Rough figures, taken from calculations and perturbed at random.

Result for Al on Ga's site next to S on N's site in wurtzite GaN (P63mc), approximate HSE level, binding energy of the complex (positive if bound) for neutral pair from neutral constituents: about -0.31 eV.
The approximate HSE number for the ΔEm ([0 0 1] direction) of La_i migration in zircon-type HfSiO4 (q=+3) is about 1.7 eV.
Applied to the Cl interstitial at the interface between the Ge layer and the underlying Si0.25Ge0.75(001) (incorporated dose: 0.79x10^14 at/cm2) (remark: another sort of site lies lower; the alloy is an ordered stand-in), approximate r²SCAN gives the segregation energy from bulk Ge as -0.19 eV.
[approximate HSE] The binding energy of the complex (positive if bound) for EF = Ev + Eg/2 for an aluminum-for-lanthanum substitution adjacent to a silicon-for-lanthanum substitution in hexagonal La2O3 is -0.08 eV.
Note that the approximate HSE06 with spin–orbit coupling conduction-band edge of CdS0.25Se0.75 above that of CdS0.6875Te0.3125 for the CdS0.6875Te0.3125/CdS0.25Se0.75 interface, pseudomorphic on GaSb(001) is 0.1 eV.
Estimated electron injection barrier shift for Si0.5Ge0.5 contacted by amorphous Ti0.33(Si,Ge)0.67 (sample 4) with S in place of Ge at site 3 of plane 3 (neighboring atoms: 3 Ge, 1 Si) (approximate r²SCAN (VASP, relaxed)): -0.18 eV.
If you need the Schottky barrier to the valence band for P-31m ditantalum nitride (10-10) on Pbcn magnesium niobate (110) (remark: this method failed a lab check: a barrier's change between two metals on one substrate), approximate r²SCAN+rVV10 with HSE06 band edges gives about 4.56 eV.
This section concerns vacancy-assisted diffusion of substitutional indium on zinc sites in zinc-blende ZnS (q=-1), whose migration barrier for 3D percolation in approximate r²SCAN is about 1.48 eV.
Density functional theory with approximate r²SCAN puts the migration barrier for 3D percolation for Na_i migration in zinc-blende ZnS (q=+1) at 1.36 eV.
For reference, the approximate HSE binding energy of the complex (positive if bound) for F_O^1+ + N_O^4+ → (F_O–N_O)^5+ for F on O's site next to N on O's site in monoclinic ZrO2 (P21/c) (remark: F_O–N_O(+5) may not be converged) is about -0.21 eV.
This section concerns arsenic at a substitutional site adjacent to silicon at a substitutional site in diamond-cubic Ge, whose E_rel (lowest found at r = 5.68 Å, q = +1, zero at the nearest pair) in approximate r²SCAN is about -0.01 eV.
We report the approximate r²SCAN segregation energy at the most favorable site for Al with F in solid solution (800 K) as -0.8 eV.
